Calculated results with some random noise added

| compound | symmetry | case | functional | remark | result |
|---|---|---|---|---|---|
| 4H-SiC | P63mc | interstitial C | approximate HSE06 | - | (1-/2-) double acceptor level above the valence band 2.67 eV |
| tetragonal O$_3$SrTi | I4/mcm | nearest-neighbor $\mathrm{Mg_{Ti}}$–$\mathrm{Sc_{Ti}}$ pair | approximate HSE06 | sensitive to the host's soft mode; the perfect host can distort, which the reference lacks; Mg_Ti–Sc_Ti(-1) has rearranged away from the named sites; the host may rearrange around Mg_Ti–Sc_Ti(-1) | (1-/3-) transition level above the valence band -0.03 eV |
| wurtzite AlN | P63mc | Be on Al's site next to Li on Al's site | approximate HSE06 | - | (1-/2-) double acceptor level above the valence band 2.05 eV |
| hexagonal BN | - | $\mathrm{O_{N}}$ center | approximate HSE06 | - | acceptor ionization energy (0/1-) 5.15 eV |